Within ML-HSE06, amorphous As54La46 oxide (remark: a learned potential made the glass) is found to have an estimated band gap including tail states of 4.96 eV.
Within ML-r²SCAN, ZrZn2Co(111) surface in P4/mmm, No. 123 is found to have a surface energy σ of 1.65 J/m^2.
monoclinic lanthanum scandium borate(11-1) surface in C2/c, No. 15 (from the bulk band edges) was studied in ML-HSE06, where its ionization energy equals 7.79 eV.
Within ML-r2SCAN+rVV10, Cs2Sc2Sb2S in I4/mmm, No. 139 is found to have a ħω_p of 1.18 eV.
Within ML-r2SCAN+rVV10, Al2GaI9 in Ibam (at 300 K) is found to have an isotopically pure lattice thermal conductivity of 0.300 W m-1 K-1.
CuMnRhO4 in Imma, No. 74 was studied in ML-HSE06, where its ε_inf equals 10.0.
PtAu3(001) surface in C2/m, No. 12 was studied in ML-r²SCAN, where its E_vac − EF equals 5.25 eV.
strontium yttrate in Fd-3m, No. 227 was studied in ML-r2SCAN+rVV10, where its CBM effective mass equals 0.50 mₑ.
A Ni substitutional on Bi (Ni_Bi) in bismuth(III) iodide in R-3, No. 148 was studied in ML-r2SCAN+rVV10 with HSE06 band edges (remark: further charges may be stable), where its (0/+1) CTL above the VBM equals 0.37 eV.
Within ML-r2SCAN+rVV10, glassy W–O–N (26.9 at.% W, 57.7 at.% O and 15.3 at.% N) (remark: a learned potential made the glass) is found to have a modulus of elasticity of 63 GPa.
Within ML-r²SCAN, AcAgOS in Pcca, No. 54 is found to have an estimated band gap of 2.03 eV.
Within ML-r2SCAN+rVV10, bilayer LuOI (remark: this method failed a lab check) is found to have a separation energy per unit area of 0.265 J/m^2.
NaTmTi2O6(010) surface in Pmn21, No. 31 was studied in ML-r²SCAN (remark: 4f levels left out), where its ionization energy equals 6.97 eV.
Within ML-HSEsol, Sc15In32AlO72 in P3 is found to have an estimated band gap of 4.01 eV.
an InxAl1−xSb (x = 0.1875)/In0.375Al0.625As0.375Sb0.625 heterostructure, pseudomorphic on InSb(001) was studied in ML-HSE06 + SOC (remark: this method failed a lab check), where its barrier height for holes going from In0.1875Al0.8125Sb to In0.375Al0.625As0.375Sb0.625 equals -0.05 eV.
A vacant Nb site (Va_Nb) in niobia in Pmmn, No. 59 was studied in ML-HSE06 (remark: further charges may be stable), where its (-1/0) CTL above the VBM equals 1.64 eV.